Surrogate-model predictions for materials that may not exist (not first-principles results).

ML-r²SCAN gives Hf7W2SeO21 (space group P4/mmm) a hole effective mass mh* of 2.42 m0.
ML-r²SCAN gives Mg2CuS3Cl3 (space group I4/mmm) a hole effective mass mh* of 1.73 m0.
ML-r²SCAN gives Ca25Mg7Te3WO44 (space group Cm) a hole effective mass mh* of 9.3 m0.
ML-r2SCAN+rVV10 predicts that TlF3·H2O (space group C2/m) has a hole effective mass mh* of 4.6 m0.
ML-r2SCAN, without spin-orbit coupling, averaged at 300 K, over all directions gives Ge11O48TeTi12 (space group P2/m) a mean hole effective mass mh* of 3.20 m0.
ML-r2SCAN+rVV10 gives Cs6Tl2YTe4F23 (space group P2/m) a hole effective mass mh* of 4.1 m0.
ML-r2SCAN+rVV10 predicts that Al2Br2MgMnS4 (space group C2/m) has a hole effective mass mh* of 4.4 m0.
ML-r2SCAN+rVV10 predicts that F2O4SnTe (space group I4/mmm) has a hole effective mass mh* of 2.63 m0.
ML-r2SCAN+rVV10 gives Rb2TlBiBr6 (space group Cm) a hole effective mass mh* of 0.65 m0.
ML-r2SCAN+U gives Co3Li4O18Si3V3 (space group Pmm2) a hole effective mass mh* of 12.3 m0.
ML-r2SCAN+rVV10 predicts that Se4SiSr2 (space group P21) has a hole effective mass mh* of 1.17 m0.
ML-r²SCAN gives AsLiO7V (space group P-1) a hole effective mass mh* of 15.3 m0.
ML-r²SCAN predicts that CsO8P2Ta (space group C2/c) has a hole effective mass mh* of 8.5 m0.
ML-HSE06 with spin-orbit coupling where it matters, averaged at 300 K, over all directions predicts that CdGa2Te4 (space group I-4) (carriers: holes) has an average hole effective mass (HSE06) of 0.48 m0.
ML-r2SCAN+rVV10 predicts that Ag2CsS3SeV (space group Ama2) has a hole effective mass mh* of 1.04 m0.
ML-r2SCAN+rVV10 gives AlPS2Se2 (space group P1) a hole effective mass mh* of 1.05 m0.